Estimated by a model fitted to DFT

{"compound": "cubic ScPt3(100)/tetragonal iron platinum (100)", "method": "estimated r²SCAN+rVV10", "work of separation [J/m²]": 4.53}
{"compound": "tungsten monoboride (110) covered by cobalt(0001)", "method": "estimated r²SCAN+rVV10", "remark": "this method has passed no lab check, and failed one on pairs that react", "work of separation [J/m²]": 4.27}
{"compound": "trigonal platinum diselenide (0001)/bcc potassium(111)", "method": "estimated r²SCAN+rVV10", "work of separation [J/m²]": 0.91}
{"compound": "hexagonal ruthenium(10-10)/cubic silver chloride (100)", "method": "estimated r²SCAN+rVV10", "remark": "this method failed a lab check: work of separation", "work of separation [J/m²]": 1.64}
{"compound": "cubic iridium(111)/hexagonal nickel antimonide (0001)", "method": "estimated r²SCAN+rVV10", "work of separation [J/m²]": 4.08}
{"compound": "Cmcm BaPd(010) on P21/m NbSe3(10-1)", "method": "estimated r²SCAN+rVV10", "work of separation [J/m²]": 1.12}
{"compound": "P21/c MoO2(100) on R-3m Ba3V2O8(0001)", "method": "estimated r²SCAN+rVV10", "remark": "this method failed a lab check: work of separation", "work of separation [J/m²]": 0.55}
{"compound": "cubic Nb3Al2C(110)/fcc nickel(100)", "method": "estimated r²SCAN+rVV10", "work of separation [J/m²]": 4.35}
{"compound": "Fm-3m Pb(100) on P4/nmm TaMoN(001)", "method": "estimated r²SCAN+rVV10", "work of separation [J/m²]": 1.13}
{"compound": "cubic actinium dihydride (110)/β′-NbRu(110)", "method": "estimated r²SCAN+rVV10", "work of separation [J/m²]": 2.55}
{"compound": "Pm-3m NbO(100) on Fm-3m Th(111)", "method": "estimated r²SCAN+rVV10", "work of separation [J/m²]": 2.97}
{"compound": "tetragonal thorium oxysulfide (001)/tetragonal strontium hydride chloride (001)", "method": "estimated r²SCAN+rVV10", "work of separation [J/m²]": 0.94}
{"compound": "Hf-terminated hafnium diboride (0001) covered by palladium(001)", "method": "estimated r²SCAN+rVV10", "remark": "this method has passed no lab check, and failed one on pairs that react", "work of separation [J/m²]": 5.95}
{"compound": "monoclinic niobium triselenide (001)/fcc silver(110)", "method": "estimated r²SCAN+rVV10", "work of separation [J/m²]": 1.1}
{"compound": "tetragonal TiAlN2(001) [rock salt (100)]/trigonal SrMg2Sb2(0001)", "method": "estimated r²SCAN+rVV10", "remark": "this method failed a lab check: work of separation", "work of separation [J/m²]": 1.07}
{"compound": "niobium nitride (110) covered by vanadium(110)", "method": "estimated r²SCAN+rVV10", "remark": "this method has passed no lab check, and failed one on pairs that react", "work of separation [J/m²]": 4.69}
{"compound": "cubic iridium(100)/monoclinic Nb6C5(110)", "method": "estimated r²SCAN+rVV10", "work of separation [J/m²]": 4.63}
{"compound": "body-centered tetragonal indium(110)/tetragonal bismuth oxytelluride (112)", "method": "estimated r²SCAN+rVV10", "remark": "this method failed a lab check: work of separation", "work of separation [J/m²]": 0.81}
{"compound": "Pm-3m ThTe(110) on Pnma Ru2Si(010)", "method": "estimated r²SCAN+rVV10", "work of separation [J/m²]": 2.88}
{"compound": "trigonal Sb2Te(0001)/rhombohedral chromium(III) chloride (0001)", "method": "estimated r²SCAN+rVV10", "remark": "this method failed a lab check: work of separation", "work of separation [J/m²]": 0.24}
{"compound": "P4/mbm Nb3B2(110) on Fm-3m HoN(100)", "method": "estimated r²SCAN+rVV10", "remark": "this method failed a lab check: work of separation", "work of separation [J/m²]": 2.76}
{"compound": "cadmium fluoride (111) covered by tantalum(110)", "method": "estimated r²SCAN+rVV10", "remark": "this method failed a lab check: a work of adhesion's change between two substrates", "work of separation [J/m²]": 2.04}
{"compound": "tetragonal Ag2BaGeS4(110)/orthorhombic Li2PdO2(001)", "method": "estimated r²SCAN+rVV10", "work of separation [J/m²]": 0.54}
{"compound": "fcc silver(110)/WC-type zirconium monotelluride (10-10)", "method": "estimated r²SCAN+rVV10", "work of separation [J/m²]": 1}
{"compound": "1T-PtTe2(0001)/C15 MgCu2(110)", "method": "estimated r²SCAN+rVV10", "work of separation [J/m²]": 1.52}
{"compound": "hexagonal Ti2AlC(0001)/cubic LaNi2(111)", "method": "estimated r²SCAN+rVV10", "work of separation [J/m²]": 2.91}
{"compound": "Fm-3m Au(111) on Pnma Ca2Si(001)", "method": "estimated r²SCAN+rVV10", "remark": "this method failed a lab check: work of separation", "work of separation [J/m²]": 2.15}
{"compound": "B2 VTc(100)/monoclinic zinc pyrovanadate (110)", "method": "estimated r²SCAN+rVV10", "remark": "this method failed a lab check: work of separation", "work of separation [J/m²]": 3.19}
{"compound": "hexagonal carbon(0001)/NaCl-type ThGe(100)", "method": "estimated r²SCAN+rVV10", "work of separation [J/m²]": 0.41}
{"compound": "fcc gold(100)/cubic aluminum phosphide (100)", "method": "estimated r²SCAN+rVV10", "remark": "this method failed a lab check: work of separation", "work of separation [J/m²]": 1.8}
{"compound": "Fm-3m Cu(110) on P4/mmm MnPt(001)", "method": "estimated r²SCAN+rVV10", "work of separation [J/m²]": 3.38}
{"compound": "B2 TbMg(111)/cubic tantalum carbide (100)", "method": "estimated r²SCAN+rVV10", "work of separation [J/m²]": 2.06}